Estimates, from a fitted model

# ML-estimated Debye temperature [K]; ML-estimated coefficient of thermal conductivity [W/(m K)]; ML-estimated melting point T_m [K]; ML-estimated volume per atom [Å³]
GeH2C = 270, 6.5, 405, 13.1
RbTaS2 = 300, 4.09, 1720, 21
BeAl1.99Cr0.01O4 = 1100, 31.2, 2232, 8.1
Lu4Fe2Co3O19 = 380, 3.14, 1301, 11.8
Re0.52P3Mo4.48 = 430, 11.9, 2027, 14.2
CeSc2PO7 = 520, 3.24, 2102, 12.4
HoAs10Mo2 = 360, 2.69, 1343, 19.0
K3Bi11 = 110, 11.1, 649, 34
FeAgAs = 240, 4.34, 1074, 15.9
RuSeO4 = 330, 3.76, 896, 13.1
Cs3N = 86, 0.77, 571, 44
Ba2MnCd2As2O2 = 210, 1.68, 1443, 21
Sc0.242Cr0.968Te2 = 210, 1.48, 1303, 25
Nb2.1Cr0.9 = 350, 33.4, 2113, 16.3
Pd0.09Co0.91 = 430, 78, 1623, 11.6
Ag2.99Cu0.01Zn2SbO6 (C2/m, No. 12) = 290, 2.57, 1335, 13.3
PrGaRh = 210, 10.5, 1448, 20
Sc4AsSe4 = 320, 9.0, 2026, 22
CsCr2S3 = 240, 1.66, 1546, 23
Cu2.1Zn0.79Cd0.25Ge0.53Si0.43Se4 = 260, 1.50, 1162, 22
Ti3Si = 440, 11.6, 1998, 15.9
GdDyS2O (P4/nmm, No. 129) = 300, 1.62, 1947, 19.5
LaAlSSeTe = 200, 0.96, 1366, 28
TlSe3 (P-421m, No. 113) = 140, 0.58, 629, 28
CsMn2Se3 = 150, 1.24, 1232, 29
KTa2O6 = 410, 3.28, 2005, 13.8
TiGe0.98In0.02Ru2 = 490, 10.4, 2126, 13.7
Ti3Si0.6Ge0.4C2 = 740, 32.5, 2456, 12.1
Hf0.42Ta0.58 = 180, 15.5, 2342, 19.9
LuPd2Ge = 240, 9.9, 1657, 17.0
BOBiS2 = 220, 1.71, 944, 19.2
Rh15Ir2O15 = 360, 13.3, 1477, 11.2